formula & symmetry & theory & remark & result \\
\hline
melt-quenched amorphous SiBON (31.9 at.% Si, 8.5 at.% B, 25.6 at.% O and 34 at.% N) & - & ML-r2SCAN+rVV10 & a learned potential made the glass & mass density (ρ) 2.61 g/cm3 \\
hexagonal AsMoTc & P-62m & ML-r²SCAN & - & formation energy per atom -0.06 eV per atom \\
Pt(001) on top of YAlO3(100) & - & ML-r2SCAN+rVV10 & this method failed a lab check & work of separation (WoS) 1.57 J/m² \\
cubic Cu3Si4U & P-43m & ML-r2SCAN+rVV10 & - & shear modulus μ 62 GPa \\